formula & space group & system & functional & remark & result \\
\hline
SiO2(001) [I-42d] with a CaMg2Sb2(0001) overlayer & - & - & ML-r²SCAN+rVV10 with HSE06 band edges & - & valence offset (film less substrate) 5.12 eV \\
Ni3Ca4Au & P4mm & - & ML-DFT-r2SCAN & - & formation energy -0.23 eV/atom \\
Al(111) on a zircon-structured ZrSiO4(100) substrate & - & - & ML-r²SCAN+rVV10 & this method failed a lab check & work of separation 0.81 J/m² \\
Co2Pd7 & P42/mcm & Co and Pd on each other's sites, charge: 0 & ML-DFT-r2SCAN & - & energy to exchange two nearby atoms 0.18 eV \\
BaB4N5H & Pnma & - & ML-DFT-r2SCAN & - & static dielectric constant 8.4 \\
Mg2RhHfNbO8 & C2 & (100)-oriented surface & ML-DFT-r2SCAN & - & ionization potential 4.86 eV \\
InAs/InP0.6875Sb0.3125 on InP(001) & - & - & ML-HSE06 + spin-orbit coupling & this method failed a lab check & electron barrier from the first layer into the second 0.42 eV \\
BeRe2SnRh2O14 & C2/c & migration of the O vacancy, ion charge: -2, path: the easiest & ML-r²SCAN on a learned potential's paths & - & migration barrier 1.28 eV \\
a-Al17As26Sb57 (at.%) & - & - & ML-r²SCAN with HSE06's shift & a learned potential made the glass; this method failed a lab check & estimated Tauc gap 0.59 eV \\
amorphous Hf0.8Ca0.2Te1.8 on 4H-SiC & - & - & ML-r²SCAN with hybrid band edges & a learned potential made the glass; this method failed a lab check & electron barrier 0.38 eV \\
Sr3LaMn2Cu4 & P63/m & - & ML-r²SCAN+rVV10 & - & shear modulus 15.0 GPa \\
ReMnGe2 & P21/m & - & ML-DFT-r2SCAN & - & estimated band gap 0.00 eV \\
SmPaO4 & I41/amd & 300 K & ML-DFT-r2SCAN & - & isotopically pure lattice thermal conductivity 9.2 W/(m K) \\
amorphous Sb93La7 oxide & - & - & ML-DFT-HSE06 & a learned potential made the glass & estimated gap with tail states 3.48 eV \\
W47Al28B25 amorphous alloy (at.%) & - & - & ML-DFT-r2SCAN & a learned potential made the glass & density 11.93 g/cm³ \\
Ti2AgGa3 & Cmcm & - & ML-DFT-r2SCAN & - & shear modulus 63 GPa \\